* VPdGa$_2$ [P4/mmm]: ML-DFT (r2SCAN) bulk modulus 136 GPa
* VIr$_3$Ga$_2$ [P4/mmm]: ML-DFT (r2SCAN) plasma frequency 4.7 eV